{"compound": "amorphous Si65Sr19La16 oxynitride with 22% N", "method": "ML-HSE06 hybrid DFT", "remark": "a learned potential made the glass", "estimated band gap including tail states [eV]": 4.5}
{"compound": "a-Ge0.19Si0.05Se0.18S0.58", "method": "ML-r²SCAN+D3", "remark": "a learned potential made the glass", "estimated band gap excluding tail states [eV]": 2.3}
{"compound": "a-Ge0.2Sb0.22S0.58", "method": "ML-r²SCAN+D3", "remark": "a learned potential made the glass", "estimated band gap excluding tail states [eV]": 1.9}
{"compound": "a-Ge0.24As0.42Se0.34", "method": "ML-r²SCAN+D3", "remark": "a learned potential made the glass", "estimated band gap excluding tail states [eV]": 1.4}
{"compound": "a-As0.06Sb0.24Se0.23S0.47", "method": "ML-HSE06 hybrid DFT", "remark": "a learned potential made the glass", "estimated band gap excluding tail states [eV]": 1.8}
{"compound": "a-Ga0.04Si0.07Sb0.26Se0.63", "method": "ML-r²SCAN+D3", "remark": "a learned potential made the glass", "estimated band gap excluding tail states [eV]": 1.6}
{"compound": "a-Ge0.18Si0.11As0.27Te0.44", "method": "ML-r²SCAN+D3", "remark": "a learned potential made the glass", "estimated band gap excluding tail states [eV]": 1.1}
{"compound": "amorphous Si51Al32Sc17 oxynitride with 23% N", "method": "ML-r2SCAN meta-GGA", "remark": "a learned potential made the glass", "estimated band gap including tail states [eV]": 3.3}
{"compound": "a-SiLaSrYOxNy (Si:La:Sr:Y = 57:36:4:3, O:N = 85:15)", "method": "ML-r2SCAN meta-GGA", "remark": "a learned potential made the glass", "estimated band gap including tail states [eV]": 3.7}
{"compound": "a-SiLaOxNy (Si:La = 71:29, O:N = 70:30)", "method": "ML-r2SCAN meta-GGA", "remark": "a learned potential made the glass", "estimated band gap including tail states [eV]": 3.4}
{"compound": "a-SiYTaOxNy (Si:Y:Ta = 50:35:15, O:N = 70:30)", "method": "ML-r2SCAN meta-GGA", "remark": "a learned potential made the glass", "estimated band gap including tail states [eV]": 3.0}
{"compound": "a-Al0.78Si0.22O1.61", "method": "ML-HSE06 hybrid DFT", "remark": "a learned potential made the glass", "estimated band gap including tail states [eV]": 5.4}
{"compound": "a-Ga0.16Ge0.15Te0.69", "method": "ML-r²SCAN+D3", "remark": "a learned potential made the glass", "estimated band gap excluding tail states [eV]": 1.0}
{"compound": "amorphous Sb16Ge5S55Te24", "method": "ML-r²SCAN+D3", "remark": "a learned potential made the glass", "estimated band gap excluding tail states [eV]": 1.3}
{"compound": "a-SiTiOxNy (Si:Ti = 64:36, O:N = 81:19)", "method": "ML-HSE06 hybrid DFT", "remark": "a learned potential made the glass", "estimated band gap including tail states [eV]": 3.3}
{"compound": "a-TeOxNy (O:N = 72:28)", "method": "ML-r2SCAN meta-GGA", "remark": "a learned potential made the glass", "estimated band gap including tail states [eV]": 1.8}